crystal & space group & system & theory & remark & result \\
\hline
orthorhombic Br2Mg2O3Te & Pccn, No. 56 & magnesium diffusing interstitially, ion charge: 2, path: the easiest & ML-HSE06 on a learned potential's paths & - & migration barrier 0.9 eV \\
Re(0001) bonded to Y2Si2O7(110) & - & - & ML-r2SCAN+rVV10 & this method failed a lab check & interfacial work of separation 1.2 J/m2 \\
TiSe2(0001) [P-3m1]/AgAlO2(11-20) [P63/mmc] stack & - & - & ML-r2SCAN+rVV10 with HSE06 band edges & this method failed a lab check & barrier height Φ_Bn 2.2 eV \\
MnTi electrode on a-Al2O3 & - & - & ML-r2SCAN meta-GGA & a learned potential made the glass & unrelaxed work of adhesion 3.3 J/m2 \\
RuSb2(010) [Pnnm]/CuInO2(01-12) [R-3m] interface & - & - & ML-r2SCAN+rVV10 with HSE06 band edges & - & barrier height for holes going from RuSb2 to CuInO2 0.6 eV \\
orthorhombic K2NaSe4Ta & Fddd, No. 70 & - & ML-r2SCAN meta-GGA & - & predicted bandgap energy 2.5 eV \\
monoclinic BiPuSc4Se2 & P2/m, No. 10 & - & ML-r2SCAN meta-GGA & - & predicted bandgap energy 0.0 eV \\
Ni(111) on MoSi2(101) (molybdenum disilicide structure) & - & - & ML-r2SCAN+rVV10 & this method failed a lab check & interfacial work of separation 4.3 J/m2 \\